formula, space group, case, method, remark, result
amorphous In70Co30 oxide, -, -, ML-r2SCAN+rVV10, a learned potential made the glass, formation energy E_f -1.77 eV/atom
1L HfS2 contacted by Zr(0001), -, -, ML-r2SCAN+rVV10 with HSE06 band edges, this method failed a lab check, n-SBH 0.45 eV
CaGe2S2F2, P3m1, -, ML-r²SCAN, -, predicted band gap 1.70 eV
C-type Gd2O3(110) on rhombohedral MgTiO3(10-14), -, -, ML-r2SCAN+rVV10 with HSE06 band edges, 4f levels left out, valence-band offset (film minus the substrate) 0.92 eV
monolayer Bi2Se3 on Ga(010), -, -, ML-r2SCAN+rVV10, -, unrelaxed interfacial cleavage energy 1.00 J m-2
"amorphous SiO2–La2O3–ZrO2 (54.3 mol% SiO2, 23.5 mol% La2O3, 22.2 mol% ZrO2)", -, -, ML-r2SCAN+rVV10, a learned potential made the glass, formation energy E_f -3.44 eV/atom
AlP/Al0.875Ga0.125As0.4375P0.5625 on InP(001), -, -, ML-HSE06 with spin–orbit coupling, this method failed a lab check, conduction-band offset (second layer minus the first layer) 0.17 eV
Ca2U2GeBi2O15, "P6_3/mcm, no. 193", temperature: 300, ML-r2SCAN+rVV10, -, "isotropic average of the lattice thermal conductivity tensor at 300 K without isotopic disorder (phonon Boltzmann equation, r2SCAN meta-GGA) 4.5 W/m·K"
Sr2TeO3, Immm, (001) surface, ML-r²SCAN, -, E_ads(Cl) from r2SCAN -0.88 eV
Ag2Cr3TaSe8 (silver chromium tantalum selenide), "Pnn2, no. 34", -, ML-r²SCAN, -, formation energy -0.70 eV/atom
Tl(0001) on MoN(10−10), -, -, ML-r2SCAN+rVV10, this method failed a lab check, interfacial work of separation 1.03 J m-2
"CaSnO3/AgTaxNb1−xO3 (x = 0.25) heterostructure, coherently strained to (001)-oriented La0.5Y0.5ScO3", -, -, an ML model of a dielectric-dependent hybrid with spin–orbit coupling, this method failed a lab check, valence-band offset (first layer minus the second layer) -1.46 eV